These calculated values have been blurred a little, so none is exact

approximate r2SCAN run on Y2O3, interstitial Ag atoms [+1], bixbyite finished: migration energy (in all three dimensions) = 0.62 eV
approximate HSE06 run on zinc-blende GaAs, +1 state of the H interstitial finished: hopping barrier for long-range diffusion (in all three dimensions) = 0.68 eV
approximate r2SCAN run on GaP in F-43m, Al interstitial with charge +3, zinc-blende finished: activation energy for migration (in all three dimensions) = 1.04 eV
approximate r2SCAN run on tetragonal SrTiO3, Hf atom at an interstitial site, q = +3, unpaired electrons: 1 finished: energy barrier for diffusion (excluding formation) (in all three dimensions) = 2.56 eV